Approximate values: calculated results with some random noise added.

Q: What is the approximate r²SCAN+rVV10 with HSE06 band edges valence band offset (bottom layer relative to the top layer) for a vertical HfSeS/HfS2 heterostructure of monolayers (remark: this method failed a lab check: barrier for holes)? A: about -1.3 eV.
The short answer is that the approximate r²SCAN+rVV10 with HSE06 band edges valence band offset (bottom layer relative to the top layer) for a vertical PtSeS/MoSe2 heterostructure of monolayers (remark: this method failed a lab check: barrier for holes) is about 1.0 eV.
Within the approximate r²SCAN+rVV10 with HSE06 band edges approximation, the valence band offset (bottom layer relative to the top layer) for a vertical LaOBr/Mo0.75W0.25Te2 heterostructure of monolayers (remark: this method failed a lab check: barrier for holes) takes the value 2.79 eV.
The short answer is that the approximate r²SCAN+rVV10 with HSE06 band edges valence band offset (bottom layer relative to the top layer) for PtO2 on HfS3 (remark: this method failed a lab check: barrier for holes) is about 1.22 eV.
If you need the valence band offset (bottom layer relative to the top layer) for a vertical Mo0.5W0.5Te2/ZrS2 heterostructure of monolayers (remark: unreliable, as it has next to no gap; this method failed a lab check: barrier for holes), approximate r²SCAN+rVV10 with HSE06 band edges gives about -1.73 eV.
For a vertical PbI2/SbI3 heterostructure of monolayers (remark: this method failed a lab check: barrier for holes), the valence band offset (bottom layer relative to the top layer) expected from approximate r²SCAN+rVV10 with HSE06 band edges is 0.50 eV.
Applied to HfSSe on Bi2Te2S (remark: this method failed a lab check: barrier for holes), approximate r²SCAN+rVV10 with HSE06 band edges gives the valence band offset (bottom layer relative to the top layer) as 0.25 eV.
For reference, the approximate r²SCAN+rVV10 with HSE06 band edges valence band offset (bottom layer relative to the top layer) for a vertical PbI2/Sb2Te2Se heterostructure of monolayers (remark: this method failed a lab check: barrier for holes) is about 1.4 eV.
